Learned estimates of DFT results for real and hypothetical materials (not first-principles results)

Formula & Theory & Remark & Conduction band offset (β-AlGaO3 relative to β-Al1.5Ga0.5O3) [eV] \\
\hline
β-Ga0.5Al1.5O3/β-AlGaO3 heterostructure on a (010) β-Ga2O3 substrate & an ML model of a dielectric-dependent hybrid + spin-orbit coupling & this method failed a lab check & -0.38 \\